Estimated by a model fitted to DFT

We ran ML-predicted r2SCAN+rVV10 on P63/m Si3N4(0001) on P-3m1 Sm2O2S(0001) and found that its ideal work of separation is 3.2 J/m2.

We ran ML-predicted r2SCAN+rVV10 on Fm-3m SnF3(100) on Fm-3m SrSe(100) and found that its ideal work of separation is 0.62 J/m2.

When cubic Li (110) on cubic LiAlSi (110) is calculated with ML-predicted r2SCAN+rVV10 (remark: this method failed a lab check: work of separation), the ideal work of separation is 1.36 J/m2.

We ran ML-predicted r2SCAN+rVV10 on hexagonal BaAg5 (0001) on orthorhombic Hf3AlN (001) and found that its ideal work of separation is 2.34 J/m2.

When tetragonal NbIr (101) on monoclinic MoO2 (010) is calculated with ML-predicted r2SCAN+rVV10, the ideal work of separation is 2.77 J/m2.

When tetragonal Cr5B3 (001) on orthorhombic CoAsS (100) is calculated with ML-predicted r2SCAN+rVV10 (remark: this method failed a lab check: work of separation), the ideal work of separation is 3.96 J/m2.

We ran ML-predicted r2SCAN+rVV10 on Pbam Ru5Si3(110) on Cmc21 HfGeTe4(010) (remark: this method failed a lab check: work of separation) and found that its ideal work of separation is 1.78 J/m2.

When cubic TiIr3 (100) on rhombohedral Pd20Te7 (01-12) is calculated with ML-predicted r2SCAN+rVV10, the ideal work of separation is 4.13 J/m2.

We ran ML-predicted r2SCAN+rVV10 on cubic Ir (100) on rhombohedral Bi2Te2S (0001) (remark: this method failed a lab check: work of separation) and found that its ideal work of separation is 1.71 J/m2.

We ran ML-predicted r2SCAN+rVV10 on P-62m Pt2Ge(10-11) on Pm-3n V3Ge(100) and found that its ideal work of separation is 4.15 J/m2.

We ran ML-predicted r2SCAN+rVV10 on orthorhombic ScGe2 (010) on monoclinic ZrTe3 (10-1) and found that its ideal work of separation is 1.6 J/m2.

When cubic TbHg (111) on trigonal SrMg2Sb2 (0001) is calculated with ML-predicted r2SCAN+rVV10 (remark: this method failed a lab check: work of separation), the ideal work of separation is 1.33 J/m2.

We ran ML-predicted r2SCAN+rVV10 on Cu (001) on a baddeleyite-structured ZrO2 (111) substrate (remark: this method failed a lab check: a work of adhesion's change between two substrates) and found that its ideal work of separation is 1.04 J/m2.

When tetragonal Pt2Si (112) on hexagonal InGaO3 (0001) is calculated with ML-predicted r2SCAN+rVV10 (remark: this method failed a lab check: work of separation), the ideal work of separation is 1.29 J/m2.

We ran ML-predicted r2SCAN+rVV10 on orthorhombic W2C (010) on cubic TlCl (110) (remark: this method failed a lab check: work of separation) and found that its ideal work of separation is 1.55 J/m2.

We ran ML-predicted r2SCAN+rVV10 on Os(0001) on LaInO3(001) (orthorhombic perovskite structure) (remark: this method failed a lab check: a work of adhesion's change between two substrates) and found that its ideal work of separation is 2.1 J/m2.

When Fm-3m Rh(110) on Pm-3m ErMg(111) is calculated with ML-predicted r2SCAN+rVV10, the ideal work of separation is 4.7 J/m2.

When hexagonal NiSb (10-10) on tetragonal Tb2O2Te (102) is calculated with ML-predicted r2SCAN+rVV10 (remark: this method failed a lab check: work of separation), the ideal work of separation is 0.76 J/m2.

We ran ML-predicted r2SCAN+rVV10 on Pm-3m TiRu(110) on F-43m YPtSb(100) (remark: this method failed a lab check: work of separation) and found that its ideal work of separation is 2.44 J/m2.

We ran ML-predicted r2SCAN+rVV10 on cubic Co2MnSi (211) on cubic Rb2O (111) (remark: this method failed a lab check: work of separation) and found that its ideal work of separation is 0.68 J/m2.

We ran ML-predicted r2SCAN+rVV10 on cubic Ir (110) on monoclinic Ba2Bi2O5 (100) (remark: this method failed a lab check: work of separation) and found that its ideal work of separation is 1.76 J/m2.

When tetragonal TaAs (101) on rhombohedral CaCN2 (11-20) is calculated with ML-predicted r2SCAN+rVV10 (remark: this method failed a lab check: work of separation), the ideal work of separation is 0.81 J/m2.

When cubic TmAu (110) on hexagonal NiAs (10-11) is calculated with ML-predicted r2SCAN+rVV10, the ideal work of separation is 2.8 J/m2.

We ran ML-predicted r2SCAN+rVV10 on cubic TbHg (100) on trigonal SrMg2N2 (10-11) (remark: this method failed a lab check: work of separation) and found that its ideal work of separation is 1.74 J/m2.